Machine-learning estimates for possibly hypothetical materials (not calculations)

ML-r²SCAN+rVV10 predicts that amorphous Si53Mo33Zr14 oxide (remark: a learned potential made the glass) has a Young's modulus E of 53 GPa.
ML-r²SCAN, quasi-harmonic to first order predicts that the Mg-Pd-Al compound MgPd2Al3 in P6/mmm, hexagonal has an α_V/3 at 300 K (r2SCAN) of 12.5 ppm/K.